In place of calculations or measurements, all entries below give a machine-learned model's estimate of what the named method would yield. Some random noise has been added.

In this work, the binding energy E_b (neutral pair from neutral constituents, isolated defects minus complex) for As on Ge's site next to interstitial N in zinc-blende SiGe (F-43m, an ordered alloy) at the ML-estimated HSE06 level is about 1.0 eV.
[ML-estimated HSE06] The pairing energy (energy released on pairing) for neutral defects for La on Si's site next to Re on Si's site in diamond cubic Si (Fd-3m) is 2.4 eV.
For the Zn–Ni complex (Zn<sub>i</sub>–Ni<sub>i</sub>) in diamond cubic Si (Fd-3m), the binding energy (positive if they attract) (between neutral defects) expected from ML-estimated HSE06 is 0.5 eV.
At the ML-estimated HSE06 level, the Eb (neutral defects, isolated defects minus complex) for a vacancy–Na defect pair (V_Ge–Na_Ge) in zinc-blende Si0.5Ge0.5 (modeled as an ordered alloy) is 2.8 eV.
Evaluating the attachment energy (one extra neutral interstitial joining a neutral cluster, positive if bound) for the complex formed when one sulfur atom in an interstitial position joins the BeV cluster in diamond cubic Si with ML-estimated HSE06 gives 5.9 eV.
Based on ML-estimated HSE06, the pairing energy for neutral pair from neutral constituents (energy released on pairing) for the Ni-N pair (Ni(Si)–N(i)) in diamond cubic Si (Fd-3m) is estimated at 1.52 eV.
With ML-estimated HSE06, the complex binding energy for neutral pair from neutral constituents (positive means attraction) for a complex of substitutional Ge and a Zr interstitial defect in diamond cubic silicon is about 0.5 eV.
